These notes report only estimates from a machine-learned model of what the named methods would give, not calculations or measurements. Some random noise has been added.

For reference, the estimated r2SCAN segregation energy for an interstitial Pd atom at the interface that Si(001) forms with amorphous Al2Hf2O7 (remark: an idealized interface; a learned potential made the glass) is -0.2 eV.
Using estimated HSE06, we find that the neutral-pair binding energy (positive when the pair is more stable than its separate neutral parts) for a defect pair in SrTiO3 with the Zr_Ti substitutional defect next to Fe occupying one Sr site is 1.1 eV.
With estimated HSE06, the pair binding energy (energy of the isolated neutral defects minus that of the neutral pair) for the Pt_i defect and substitutional P side by side in Ge (Fd-3m) is 0.38 eV.
We report the estimated r2SCAN+rVV10 film-substrate work of separation (including relaxation, with the impurity remaining on the surface where it is more stable) for an overlayer of Ag(111) on GeO2(101) (rutile structure) with 9.7e14 atoms/cm² of C at the buried interface (remark: this method failed a lab check: a work of adhesion's change between two substrates) as 0.9 J/m².
With estimated HSE06, the interstitial-to-cluster binding energy for the vacancy-dopant cluster Al2V in silicon with an interstitial Nb atom attached (remark: all defects neutral) is 1.8 eV.
The value we adopt for the estimated r2SCAN relaxed adhesion energy (work per area to split the interface, minimized over which surface keeps the impurity) of Cr(110)/Co2Si-type Ni2Si(100) with O at 0.61 monolayer coverage between film and substrate (remark: not checked against measurements) is 1.3 J/m².
The estimated HSE06 number for the sequential binding energy (energy with which the preformed neutral cluster holds one further neutral interstitial) of one Co atom in an interstitial position attached to the Sb3V cluster in germanium is about 2.34 eV.
The entry for a single Sc interstitial at the interface of Si(001) with an overlayer of Gd (hcp) (remark: an idealized interface) records the estimated r2SCAN solute segregation energy (energy with the dopant at its preferred interface site less that with it in the semiconductor) as about -1.2 eV.
Modelling Au(001) deposited over 12.9 atoms/nm² of S on ScB2(10-11) (aluminium diboride structure) (remark: not checked against measurements) with estimated r2SCAN, one finds that the impurity-modified work of separation is about 0.4 J/m².
The predicted segregation energy for the vanadium interstitial at the Si(110) face beneath a layer of ZrSi2 (C49) (remark: an idealized interface), using estimated r2SCAN, is -2.4 eV.
For a system consisting of the Sb_N substitutional defect with O substituting for N as its nearest neighbour in BN (P63/mmc), the estimated HSE06 pair dissociation energy (energy needed to split the neutral pair into isolated neutral defects) is about 0.2 eV.
The estimated r2SCAN+rVV10 relaxed separation work for a layer of NiAl(110) on a substrate of VSi2(11-21) (C40 structure) with 10.5 Cl atoms per square nanometre sandwiched between them (remark: this method has passed no lab check, and failed one on pairs that react) is about 0.8 J/m2.
For the film-substrate work of separation (including relaxation, with the impurity remaining on the surface where it is more stable) for Ta(110) on Ti2N(111) (anti-rutile structure) with F at 0.94 monolayer coverage where the two meet (remark: not checked against measurements), the estimated r2SCAN value is about 0.6 J/m2.
As for the Y5Sn3 (relaxed from COD 1527516)/Si(001) heterointerface hosting a single vanadium interstitial (remark: an idealized interface), the energy of segregation (dopant at the optimal interface site minus dopant in the semiconductor) with estimated r2SCAN comes out at -2.0 eV.
At the estimated r2SCAN level, the segregation energy (negative when the best interface site is more stable than a site inside the semiconductor) for interstitial Zn located at the Si(111)/TiGe2 (C54) boundary (remark: an idealized interface) is -1.9 eV.
The estimated r2SCAN+rVV10 prediction for the separation energy per unit area (after relaxation, impurity kept on the side that minimizes the energy) of the NiAl(110)/MgF2(100) (rutile structure) stack with Mg at a dose of 1.0e15 cm^-2 between the layers (remark: this method failed a lab check: a work of adhesion's change between two substrates) is 0.6 J/m².
In the case of As on the Cu sublattice paired with a single O vacancy at nearest-neighbour distance in Cu2O, the defect binding energy (pair and separate parts all uncharged, positive means bound) from estimated HSE06 is about 1.8 eV.
For Ir(001) on bixbyite-type Y2O3(110) with 1.4e15 O atoms per square centimetre trapped beneath the film (remark: this method failed a lab check: a work of adhesion's change between two substrates), the work of separation (relaxed, with the impurity staying on whichever surface gives the lower energy) at the estimated r2SCAN+rVV10 level of theory is about 1.2 J/m².
